{"compound": "amorphous Nb62Sc38 oxide", "method": "ML-r2SCAN with HSE06's shift", "remark": "a learned potential made the glass; this method failed a lab check", "predicted E_Tauc [eV]": 4.3}
{"compound": "trigonal Ca3Al3NSi2O14(10-10) slab", "space_group": "P321, No. 150", "system": "from the bulk band edges", "method": "ML-r2SCAN", "ionisation energy [eV]": 7.8}
{"compound": "AlAs1−xPx (x = 0.8125)/GaAs1−xPx (x = 0.1875) heterostructure (substrate: GaP(110))", "method": "ML-HSE06 with spin–orbit coupling", "remark": "this method failed a lab check", "VBM of AlAs0.1875P0.8125 relative to GaAs0.8125P0.1875 [eV]": -1.1}
{"compound": "YB2/N-terminated diamond (100) Schottky contact", "method": "ML-r2SCAN with HSE06 band edges", "remark": "this method failed a lab check", "barrier height Φ_Bn [eV]": 3.4}
{"compound": "HgI2 (001) (P42/nmc) with a Ni2B (101) (I4/mcm) overlayer", "method": "ML-r2SCAN+rVV10 with HSE06 band edges", "remark": "this method failed a lab check", "barrier height Φ_Bn [eV]": 0.2}
{"compound": "triclinic Sc3BiSeO8", "space_group": "P-1, No. 2", "method": "ML-r2SCAN+rVV10", "bulk modulus B [GPa]": 99}
{"compound": "MgWO4 (010) covered by Al (111)", "method": "ML-r2SCAN+rVV10 with HSE06 band edges", "barrier height Φ_Bn [eV]": 0.4}
{"compound": "NaInI4O12 (2L)", "method": "ML-r2SCAN+rVV10", "remark": "this method failed a lab check", "work of separation W_sep [J/m²]": 0.76}